Within ML-r2SCAN+U, CrGaO6Te [P-31c, trigonal] (at 300 K) is found to have an isotopically pure lattice thermal conductivity of 17.7 W m-1 K-1. Sr16AcBi8Sc7O48 [P-1] (at 300 K) was studied in ML-r²SCAN, where its isotopically pure lattice thermal conductivity equals 2.15 W m-1 K-1. FeGe2LiO6 [P-1, triclinic] (at 300 K) was studied in ML-r²SCAN, where its isotopically pure lattice thermal conductivity equals 5.2 W m-1 K-1. Within ML-r2SCAN+rVV10, AlInTe4Zn [I-4, tetragonal] (at 300 K) is found to have an isotopically pure lattice thermal conductivity of 4.7 W m-1 K-1. Within ML-r2SCAN+U, CaCdCoO8P2 [P-1, triclinic] (at 300 K) is found to have an isotopically pure lattice thermal conductivity of 2.03 W m-1 K-1. Within ML-r2SCAN+rVV10, AsRb3S3 [P21/c, monoclinic] (at 300 K) is found to have an isotopically pure lattice thermal conductivity of 0.41 W m-1 K-1. Within ML-r²SCAN, O3TeZn [Pnma, orthorhombic] is found to have an average lattice thermal conductivity κ_L at 300 K without isotope scattering (Boltzmann transport equation, r2SCAN) of 1.69 W m-1 K-1. K7NbP4 [Pmn21, orthorhombic] (temperature: 300) was studied in ML-r²SCAN, where its average lattice thermal conductivity κ_L at 300 K without isotope scattering (Boltzmann transport equation, r2SCAN) equals 0.60 W m-1 K-1. Ba8Si3SeO20 [Pnma] (at 300 K) was studied in ML-r²SCAN, where its isotopically pure lattice thermal conductivity equals 0.81 W m-1 K-1. HgO3Zr [Pnma, orthorhombic] (at 300 K) was studied in ML-r²SCAN, where its isotopically pure lattice thermal conductivity equals 2.54 W m-1 K-1. Cu2K2S4Zr [C2/m, monoclinic] (temperature: 300) was studied in ML-r²SCAN, where its average lattice thermal conductivity κ_L at 300 K without isotope scattering (Boltzmann transport equation, r2SCAN) equals 1.84 W m-1 K-1. Within ML-r²SCAN, Ba2O5Te [C2/c, monoclinic] (at 300 K) is found to have an isotopically pure lattice thermal conductivity of 1.72 W m-1 K-1. Cs6Se11Sn6Y [P213, cubic] (at 300 K) was studied in ML-r²SCAN, where its isotopically pure lattice thermal conductivity equals 0.240 W m-1 K-1. Zn2Ge2As3P [C2] (at 300 K) was studied in ML-r2SCAN+rVV10, where its isotopically pure lattice thermal conductivity equals 21.3 W m-1 K-1. O3Sr2V [Cmc21, orthorhombic] was studied in ML-r²SCAN, where its average lattice thermal conductivity κ_L at 300 K without isotope scattering (Boltzmann transport equation, r2SCAN) equals 5.6 W m-1 K-1. Within ML-r2SCAN+rVV10, Al6Cs2NiTe11 [P3, trigonal] is found to have an average lattice thermal conductivity κ_L at 300 K without isotope scattering (Boltzmann transport equation, r2SCAN) of 0.59 W m-1 K-1. Within ML-r²SCAN, PtGaNbO6 [P42nm] (at 300 K) is found to have an isotopically pure lattice thermal conductivity of 12.7 W m-1 K-1. CoF12Mn3Zn2 [C2, monoclinic] (at 300 K) was studied in ML-r2SCAN+U, where its isotopically pure lattice thermal conductivity equals 2.25 W m-1 K-1. Ba4Nb16Ni3O48Sr [P-1, triclinic] (at 300 K) was studied in ML-r²SCAN, where its isotopically pure lattice thermal conductivity equals 2.36 W m-1 K-1. Within ML-r²SCAN, AuO2Ra [C2/m, monoclinic] (at 300 K) is found to have an isotopically pure lattice thermal conductivity of 3.3 W m-1 K-1. Cd5Mn4Nd8O21 [I4/m, tetragonal] (at 300 K) was studied in ML-r2SCAN+U, where its isotopically pure lattice thermal conductivity equals 2.57 W m-1 K-1. Na2CaSi4P10 [P-4] was studied in ML-r2SCAN+rVV10, where its average lattice thermal conductivity κ_L at 300 K without isotope scattering (Boltzmann transport equation, r2SCAN) equals 1.35 W m-1 K-1. CdPbSiO4 [Pnma] (at 300 K) was studied in ML-r2SCAN+U, where its isotopically pure lattice thermal conductivity equals 1.76 W m-1 K-1. BeSe5Zn4 [P2, monoclinic] (at 300 K) was studied in ML-r2SCAN+rVV10, where its isotopically pure lattice thermal conductivity equals 13.9 W m-1 K-1.